Predictions of a model fitted to DFT for known or invented materials (not calculations)

orthorhombic BaCuTiS3 (space group Cmcm) by ML-DFT (r2SCAN) -> G 40 GPa